Estimates from a network trained on simulations for known or invented materials (not first-principles results):

formula  symmetry  case  method  remark  result
Ta(110) on YVO4(100) (zircon structure)  -  -  ML-r2SCAN+rVV10  this method failed a lab check  reversible work per unit area to separate the interface into two free surfaces 1.85 J/m2
Sr4Mg(CN2)4F2  I-4  -  ML-DFT-r2SCAN  -  G 22.8 GPa
Li(110)/SrMoO₄(112) stack  -  -  ML-r2SCAN+rVV10 with HSE06 band edges  -  n-type SBH 0.45 eV
SrCaSc₂O₅  P2₁/m, monoclinic  (Sr_Ca + Ca_Sr) defect complex, charge: 0  ML-DFT-r2SCAN  -  ΔE for site exchange of a nearby atom pair 0.19 eV
Sc₄CuBi₂  P4̄m2, tetragonal  -  ML-r2SCAN+rVV10  -  G 39.1 GPa
interface of Ga₀.₆₂₅Al₀.₃₇₅Sb with CdTe₀.₈₁₂₅S₀.₁₈₇₅ (substrate: InP(001))  -  -  ML-HSE06 + spin-orbit coupling  this method failed a lab check  valence band discontinuity ΔEv (positive if higher in Al₀.₃₇₅Ga₀.₆₂₅Sb) 0.64 eV
Ba₄GeAs₄  P4̄3n, cubic  -  ML-DFT-r2SCAN  -  E_form -1.22 eV/atom
Hg₃S₂Cl₂(100) [I2₁3] deposited on K₂Se₃(010) [Cmc2₁]  -  -  ML-r2SCAN+rVV10 with HSE06 band edges  -  valence band discontinuity ΔEv (positive if higher in Hg₃S₂Cl₂) -1.50 eV